# Learned estimates of DFT results for real and hypothetical materials

| Compound | Symmetry | Theory | Static dielectric constant |
|---|---|---|---|
| trigonal Pd3Ti2Hf4Ra6O24 | P3m1, No. 156 | ML-r2SCAN | 33 |
| tetragonal ZnB2Se4 | I-4, No. 82 | ML-r2SCAN | 9 |
| orthorhombic ZnTa2Si6N6O9 | Pnma, No. 62 | ML-r2SCAN | 7 |
| NaEr(SO4)2 | P21/m | ML-r²SCAN and HSE06 | 7 |
| CsSiAsTe | C2/c | ML-r2SCAN | 9 |
| rhombohedral Cu2SmTbGeTe3 | R-3, No. 148 | ML-r²SCAN and r²SCAN+rVV10 | 23 |
| Péligot's salt (potassium chlorochromate) | - | ML-r2SCAN | 5.3 |
| monoclinic lithium tetrachloroaurate | C2/c, No. 15 | ML-r²SCAN and r²SCAN+rVV10 | 5.8 |